# Surrogate-model predictions for materials that may not exist (not first-principles results)

[ML-DFT-r2SCAN] Co3Sr9Ge8N8 [P21/m, monoclinic]: room-temperature resistivity = 72 μΩ·cm
[ML-r²SCAN+rVV10 with HSE06 band edges] InTaO4(010)/Sn(100) interface: Schottky barrier height for electrons = 1.79 eV
[ML-r²SCAN+rVV10] Co2FeGa(111) [Fm-3m]/SnTe(110) [Fm-3m] junction (remark: this method failed a lab check): ideal work of separation = 2.39 J m⁻²
[ML-DFT-r2SCAN] NbAl2RhLi3 [Fd-3m, cubic]: bulk modulus B0 = 87 GPa
[ML-DFT-r2SCAN] La2GaCo3Ge3 [Immm], (011) surface: work function = 3.36 eV
[ML-DFT-r2SCAN] Cr3Cs2O10 [P21/c, monoclinic]: average electron effective mass = 26.2 m₀
[ML-r²SCAN, quasi-harmonic to first order] magnesium tungsten oxide [P-1, triclinic]: r²SCAN orientation-averaged coefficient of linear thermal expansion at 300 K = 9.0 ppm/K
[ML-DFT-HSE06] PaInNaBr6 (0001) [P-31c, trigonal], from the bulk band edges: VBM depth below vacuum = 6.06 eV
[ML-r²SCAN+rVV10 with HSE06 band edges] PbO(001)/TiN(001) interface: Schottky barrier height for electrons = 0.05 eV
[ML-DFT-HSE06] CrH16C8O2Cl2 (100) [Imm2, orthorhombic], from the bulk band edges: VBM depth below vacuum = 4.56 eV
[ML-DFT-r2SCAN] TiVMoRh [P4mm]: shear modulus = 78 GPa
[ML-DFT-PBEsol] Au4Mn [I4/m, tetragonal]: room-temperature resistivity = 5.8 μΩ·cm
[ML-DFT-r2SCAN] YSi2SbAs [P4/nmm, tetragonal]: predicted energy gap = 0.00 eV
[ML-DFT-r2SCAN] Ga2Zn2Sr4O9 (320) [Pna21, orthorhombic], from the bulk band edges: VBM depth below vacuum = 5.26 eV
[ML-DD-RSH-CAM] ZrAgCuSe3 [Cmcm, orthorhombic], antisite Cu on the Zr sublattice (remark: further charges may be stable): (0/-) level relative to the valence band maximum = 0.00 eV
[ML-DFT-r2SCAN] PtNbSi [Pnma, orthorhombic]: plasma frequency ωp = 2.82 eV